barium sulphide [Fm-3m], (1 0 0)-oriented surface / ML-r2SCAN+rVV10 / ionization energy: 4.42 eV
gallium antimonate [P-421m], (1 1 0)-oriented surface / ML-r2SCAN+rVV10 / ionization energy: 7.98 eV
Cr4ScCuS8 [F-43m], (1 1 0)-oriented surface / ML-r2SCAN meta-GGA / ionization energy: 5.54 eV
LuMoO4 [C2/c], (10-1) surface / ML-r2SCAN+U+rVV10 / ionization energy: 5.21 eV